Estimates for ideal, clean interfaces

P3̄m1 Ni₂In₃(101̄0) on an Im3̄m Ta(110) substrate was studied in estimated r²SCAN+rVV10, where its interface separation energy equals 3.6 J m⁻².

Within estimated r²SCAN+rVV10, P4₂/mnm FeGa₃(001) on a Fm3̄m SrS(100) substrate is found to have an interface separation energy of 0.9 J m⁻².

Within estimated r²SCAN+rVV10, Pnnm PtGe₂(110) on a Fm3̄m NaCl(100) substrate (remark: this method failed a lab check: work of separation) is found to have an interface separation energy of 0.2 J m⁻².

Within estimated r²SCAN+rVV10, P4mm BaTiO₃(210) on an I4/mcm CsN₃(110) substrate is found to have an interface separation energy of 0.8 J m⁻².

Within estimated r²SCAN+rVV10, Ca(001) on TiSi(001) (FeB structure) (remark: this method has passed no lab check, and failed one on pairs that react) is found to have a work of interfacial separation per unit area of 1.8 J m⁻².

Fd3̄m HfMo₂(110) on an Im3̄m W(110) substrate was studied in estimated r²SCAN+rVV10, where its interface separation energy equals 5.4 J m⁻².

Within estimated r²SCAN+rVV10, R3̄m HgIn(101̄4) on a Pm3̄n Nb₃Ge(100) substrate is found to have an interface separation energy of 2.5 J m⁻².

Within estimated r²SCAN+rVV10, Fdd2 Ba₃P₄(010) on an I4/m CsAgO(110) substrate is found to have an interface separation energy of 0.8 J m⁻².

Within estimated r²SCAN+rVV10, Fm3̄m PrH₂(110) on a Pm3̄m HoTl(110) substrate is found to have an interface separation energy of 1.9 J m⁻².

the NiAl(110)/CdF₂(111) interface was studied in estimated r²SCAN+rVV10 (remark: this method failed a lab check: a work of adhesion's change between two substrates), where its work of interfacial separation per unit area equals 1 J m⁻².

Within estimated r²SCAN+rVV10, Pnma SrRuO₃(010) on a P6/mmm LaCu₂(101̄1) substrate is found to have an interface separation energy of 3.9 J m⁻².

the V(110)/Pd-terminated PdCoO₂(0001) interface was studied in estimated r²SCAN+rVV10 (remark: this method has passed no lab check, and failed one on pairs that react), where its work of interfacial separation per unit area equals 6.6 J m⁻².

Im-3m W(110) on Pnma SrCO3(100) was studied in estimated r²SCAN+rVV10 (remark: this method failed a lab check: work of separation), where its interface separation energy equals 1 J m⁻².

Within estimated r²SCAN+rVV10, Fm3̄m Al(100) on a Fm3̄m NdSb(100) substrate is found to have an interface separation energy of 1.2 J m⁻².

Within estimated r²SCAN+rVV10, Pm-3m YAg(111) on Pnma PtGe(011) is found to have an interface separation energy of 3 J m⁻².

the Fe(110)/Ti-terminated TiB₂(0001) interface was studied in estimated r²SCAN+rVV10 (remark: this method has passed no lab check, and failed one on pairs that react), where its work of interfacial separation per unit area equals 5.2 J m⁻².